Values estimated by a neural network for possibly hypothetical materials (not simulated directly)

[ML-r²SCAN] Co2In2PdO8 in C2/m: bulk modulus B = 155 GPa
[ML-r2SCAN+rVV10] monoclinic C₂H₆N₄NbO₄P in C2/c: bulk modulus B = 27.4 GPa